Q: What does ML-r²SCAN give for manganese cobalt germanide (Mn6Co5Ge) (Cmmm)?
A: The bulk modulus B is 162 GPa.

Task: estimate the ML-GGA-PBEsol result for ordered WAl0.5Ga1.5 (P4mm).
Answer: bulk modulus B 177 GPa